1. amorphous Ga<sub>0.37</sub>Sb<sub>0.24</sub>Se<sub>0.39</sub>: ML-r2SCAN with HSE06's shift (remark: a learned potential made the glass; this method failed a lab check) predicted Tauc optical gap 0.84 eV